Q: What does ML-HSE06 hybrid DFT give for a Sr_Ag center in AgBi2InS5 [Cmc2_1] (remark: further charges may be stable)?
A: The transition level ε(+1/0) measured down from the CBM is 0.01 eV.

Task: estimate the ML-r2SCAN with HSE06 band edges result for a S_Cl center in Suzuki-type CdCl8Na6 (remark: further charges may be stable).
Answer: transition level ε(+1/0) measured down from the CBM 3.94 eV

Task: estimate the ML-HSE06 hybrid DFT result for a Mn_Mg center in Mg2Se5Y2 [P-3m1] (remark: further charges may be stable).
Answer: transition level ε(+1/0) measured down from the CBM 2.22 eV

Task: estimate the ML-r2SCAN with HSE06 band edges result for Si on B's site in KNa2BO3 [Pmmn] (remark: further charges may be stable).
Answer: transition level ε(+1/0) measured down from the CBM 2.38 eV

Task: estimate the ML-r2SCAN with HSE06 band edges result for a W_Ta center in S4TaY [C2/c] (remark: further charges may be stable).
Answer: transition level ε(+1/0) measured down from the CBM 0.91 eV

Task: estimate the ML-r2SCAN with HSE06 band edges result for a Si_B center in BNa2O3Rb [Pmmn] (remark: further charges may be stable).
Answer: transition level ε(+1/0) measured down from the CBM 2.40 eV

Task: estimate the ML-DD-RSH-CAM result for a Cd_Mg center in CdMg2N2 [P-3m1] (remark: further charges may be stable).
Answer: transition level ε(+1/0) measured down from the CBM 1.65 eV

Task: estimate the ML-HSE06 hybrid DFT result for Cu on K's site in KH [Fm-3m] (remark: further charges may be stable).
Answer: transition level ε(+1/0) measured down from the CBM 3.24 eV

Q: What does ML-r2SCAN with HSE06 band edges give for a F_O center in Ba5O6Sr [C2/m] (remark: further charges may be stable)?
A: The transition level ε(+1/0) measured down from the CBM is 0.00 eV.

Task: estimate the ML-HSE06 hybrid DFT result for interstitial Cd in HgCd3O4 [P-43m] (remark: further charges may be stable).
Answer: transition level ε(+1/0) measured down from the CBM 0.00 eV

Q: What does ML-DD-RSH-CAM give for Ge on In's site in CdInPSe [R3m] (remark: further charges may be stable)?
A: The transition level ε(+1/0) measured down from the CBM is 0.00 eV.

Task: estimate the ML-r2SCAN with HSE06 band edges result for a H_i center in KO2Tl [R-3m] (remark: further charges may be stable).
Answer: transition level ε(+1/0) measured down from the CBM 0.01 eV

Q: What does ML-HSE06 hybrid DFT give for Co on In's site in AgIn5S8 [F-43m] (remark: further charges may be stable)?
A: The transition level ε(+1/0) measured down from the CBM is 0.62 eV.

Task: estimate the ML-r2SCAN with HSE06 band edges result for a S_i center in ordered BaSe0.2S0.8 [C2/m] (remark: further charges may be stable).
Answer: transition level ε(+1/0) measured down from the CBM 2.72 eV

Q: What does ML-r2SCAN with HSE06 band edges give for N on C's site in Ga5C3N [P63/mmc] (remark: further charges may be stable)?
A: The transition level ε(+1/0) measured down from the CBM is 0.00 eV.

Task: estimate the ML-HSE06 hybrid DFT result for a Sr_Ag center in AgIn3P2Se2 [P-4m2] (remark: further charges may be stable).
Answer: transition level ε(+1/0) measured down from the CBM 0.01 eV

Task: estimate the ML-HSE06 hybrid DFT result for an Al_Mg center in GaMg2N4Sb [Pmn2_1] (remark: further charges may be stable).
Answer: transition level ε(+1/0) measured down from the CBM 0.01 eV

Q: What does ML-HSE06 hybrid DFT give for Sb on O's site in CaSiO3 [P21/c] (remark: further charges may be stable)?
A: The transition level ε(+1/0) measured down from the CBM is 3.31 eV.

Q: What does ML-HSE06 hybrid DFT give for an O_i center in Al5Er3O12 garnet (remark: further charges may be stable; 4f levels left out)?
A: The transition level ε(+1/0) measured down from the CBM is 5.46 eV.

Q: What does ML-HSE06 hybrid DFT give for Sn on Ga's site in MgGa2GeN4 [I-42m] (remark: further charges may be stable)?
A: The transition level ε(+1/0) measured down from the CBM is 0.04 eV.

Task: estimate the ML-HSE06 hybrid DFT result for a Se_As center in As4BeMgSn2 [I-4] (remark: further charges may be stable).
Answer: transition level ε(+1/0) measured down from the CBM 0.18 eV

Task: estimate the ML-r2SCAN with HSE06 band edges result for Co on Mg's site in Mg2SiO4 [Pnma] (remark: further charges may be stable).
Answer: transition level ε(+1/0) measured down from the CBM 4.77 eV

Task: estimate the ML-r2SCAN with HSE06 band edges result for a P_i center in CdGeP2 [I-42d] (remark: further charges may be stable).
Answer: transition level ε(+1/0) measured down from the CBM 0.86 eV

Q: What does ML-HSE06 hybrid DFT give for vanadium on the Fe site in FeO9V3 [C2/c] (remark: further charges may be stable)?
A: The transition level ε(+1/0) measured down from the CBM is 1.35 eV.

Task: estimate the ML-HSE06 hybrid DFT result for a Nb_Hf center in HfN2Sr [R-3m] (remark: further charges may be stable).
Answer: transition level ε(+1/0) measured down from the CBM 0.00 eV

Task: estimate the ML-HSE06 hybrid DFT result for a Br_Te center in Te2Zn [Pa-3] (remark: further charges may be stable).
Answer: transition level ε(+1/0) measured down from the CBM 0.78 eV

Q: What does ML-r2SCAN+rVV10 with HSE06 band edges give for a B_Se center in BCu2InSe4 [I-42m] (remark: further charges may be stable)?
A: The transition level ε(+1/0) measured down from the CBM is 1.27 eV.

Task: estimate the ML-DD-RSH-CAM result for an Al_Zn center in Ca2CuP3Zn2 [P6_3/mmc] (remark: further charges may be stable).
Answer: transition level ε(+1/0) measured down from the CBM 0.02 eV

Q: What does ML-HSE06 hybrid DFT give for a Ge_Mg center in AsGeMgP [I2_12_12_1] (remark: further charges may be stable)?
A: The transition level ε(+1/0) measured down from the CBM is 0.70 eV.

Q: What does ML-HSE06 hybrid DFT give for Tm on Cu's site in Cu2CdGeS4 [Pmn21] (remark: further charges may be stable; 4f levels left out)?
A: The transition level ε(+1/0) measured down from the CBM is 0.30 eV.

Task: estimate the ML-r2SCAN with HSE06 band edges result for a La_Sr center in OSr [Fm-3m] (remark: further charges may be stable).
Answer: transition level ε(+1/0) measured down from the CBM 0.00 eV

Task: estimate the ML-HSE06 hybrid DFT result for an Ag_Ga center in low-temperature argyrodite Ag9GaSe6 (remark: further charges may be stable).
Answer: transition level ε(+1/0) measured down from the CBM 0.69 eV